ML-r²SCAN predicts that IrY6Si2 (No. 189) has a plasma frequency of 1.96 eV.
ML-r2SCAN+rVV10 gives Zn3SnPd4Ba2 (No. 115) a plasma frequency of 4.08 eV.
ML-r²SCAN gives NiBaCa (No. 191) a plasma frequency of 2.18 eV.
ML-r²SCAN gives Sn2VSi (No. 63) a plasma frequency of 2.89 eV.
ML-r²SCAN predicts that TiCuSc2 (No. 123) has a plasma frequency of 2.88 eV.
ML-r²SCAN predicts that Yb3InN (Pm-3m) has a plasma frequency of 2.10 eV.
ML-r²SCAN predicts that HfOTiNi4As4 (No. 6) has a plasma frequency of 2.32 eV.
ML-r²SCAN predicts that Au12Pd2Sn2LaSr (No. 160) has a plasma frequency of 3.58 eV.